Crystal & Symmetry & Method & Estimated E$_{gap}$ [eV] \\
\hline
NSe4 & P21/c & ML-HSE06 hybrid DFT & 1.48 \\
cubic ordered Hg$_{0.75}$Cd$_{0.25}$S & P-43m & ML-HSEsol & 0.82 \\
triclinic Ag1 Al1 O4 Si1 & P-1 & ML-HSE06 hybrid DFT & 3.74 \\
cubic Bi2 Ga1 & Pa-3 & ML-GW (G0W0 from r2SCAN) & 0.28 \\
FeWO4Br & P4/nmm & ML-HSE06 hybrid DFT & 2.81 \\
monoclinic Ce2 La1 Na3 S6 & C2/m & ML-HSE06 hybrid DFT & 3.00 \\
Cs2NaAgS2 & P-1 & ML-HSE06 hybrid DFT & 3.06 \\
triclinic In1 Mg2 Mo1 O6 & P1 & ML-HSE06 hybrid DFT & 1.72 \\
Mg6MnV2Ni3O12 & Pm-3m & ML-HSE06+D3 & 2.22 \\
orthorhombic ordered In$_{0.5}$Ga$_{0.5}$F$_{2}$ & Pnma & ML-HSE06 hybrid DFT & 3.28 \\
monoclinic Cu2 Hg1 S2 Se2 Sn1 & C2 & ML-HSE06 hybrid DFT & 0.50 \\
orthorhombic Ag2 As3 Se6 Tl1 & Cmm2 & ML-HSE06 hybrid DFT & 1.34 \\
triclinic Hf1 Lu2 O5 & P-1 & ML-HSEsol & 5.55 \\
La8Lu3InO2 & P21/m & ML-HSE06 hybrid DFT & 0.00 \\
rhombohedral Fe1 Ge1 Te1 & R-3c & ML-HSE06 hybrid DFT & 0.11 \\
tetragonal Al1 O4 V1 & I4$_{1}$/amd & ML-DD-RSH-CAM & 5.58 \\
GeH2 & P212121 & ML-GW (G0W0 from r2SCAN) & 4.51 \\
orthorhombic Nb2 Rb2 Sb1 Se14 Th4 & Immm & ML-HSE06 hybrid DFT & 0.47 \\
monoclinic Ge1 Mo4 Se16 Sn1 & P2$_{1}$/c & ML-HSE06 hybrid DFT & 1.29 \\
orthorhombic Ag2 Eu1 S4 Si1 & I222 & ML-G0W0 with spin-orbit coupling & 1.50 \\
monoclinic As4 Co1 Ni3 Sc1 & P2$_{1}$/c & ML-HSE06 hybrid DFT & 0.00 \\
monoclinic Ag2 O6 Ru1 Sr2 & C2/m & ML-HSE06 hybrid DFT & 0.85 \\
cubic Br1 Lu3 Na4 O12 Si3 & P-43n & ML-HSE06 hybrid DFT & 5.85 \\
cubic As4 In1 Y3 & Pm-3m & ML-HSE06 hybrid DFT & 0.00 \\
C26H36BaO4Nb2 & P-1 & ML-HSE06 hybrid DFT & 3.65 \\
orthorhombic Al3 La1 O12 W2 & P2$_{1}$2$_{1}$2$_{1}$ & ML-HSE06 hybrid DFT & 4.65 \\
tetragonal Ba3 K2 O13 Re2 Sb2 & I4/mmm & ML-HSE06 hybrid DFT & 1.21 \\
orthorhombic Ba3 Ni2 O5 & Immm & ML-HSE06 hybrid DFT & 1.86 \\
CsGe3Se7S8 & Pm & ML-DD-r2SCANH with spin-orbit coupling & 2.80 \\
monoclinic Bi1 Cu1 Mg2 O16 W4 & P2/c & ML-HSEsol & 2.26 \\
hexagonal Ba3 Ir1 O9 Ru2 & P6$_{3}$/mmc & ML-HSE06 hybrid DFT & 0.88 \\
tetragonal Ca1 La1 S6 Sn1 Ti2 & P4mm & ML-HSE06 hybrid DFT & 0.04 \\